Estimates, from a fitted model

For each compound: ML-estimated room-temperature thermal conductivity [W/(m K)]; ML-estimated Debye temperature θ_D [K]; ML-estimated shear modulus [GPa]; ML-estimated linear expansion coefficient [10⁻⁶/K]; ML-estimated T_m [kelvin]
Zr0.9Ti0.1CoSb, 11.9 393 80 9 1900
Mg0.5Zn0.5Se, 4.98 263 21.1 6.5 1500
I-42d BeGeAs2, 36.2 409 55 6.2 1400
PbS3Se, 0.77 180 14.7 17 740
HfSe0.9Mo0.1O5, 3.13 331 35.8 6.9 1300
LiO4Rb2Sb, 1.36 261 18.3 23 1300
Zn1.685In0.3Al1.91Se5, 2.43 258 24.8 9 1400
Ti1.12Sb0.9Rh0.098Ir0.882, 7.8 299 63 7.9 1900
CaH2S1.2Se0.8, 3.70 239 10.8 15 790
InSeSn, 4.03 171 15.5 11 870
Rb3Au2Br9, 0.456 113 5.7 41 630
NiO4Sc2, 6.5 555 69 8 2400
Fe4P12Sr, 9.0 654 115 9 1500
Al4O4Se4Ti, 2.29 341 28.9 10 1500
Li0.6Ag0.4InS2, 1.69 247 18.0 9 1200
Al5Nd3S12, 1.60 354 34.0 11 1400